Learned estimates of DFT results (not first-principles results).

We ran ML-r2SCAN meta-GGA on selenospinel CuRh2Se4 and found that its shear modulus is 27.0 GPa. We ran ML-r2SCAN meta-GGA on cubic NaTlIrF6 [No. 216] and found that its shear modulus is 11.1 GPa.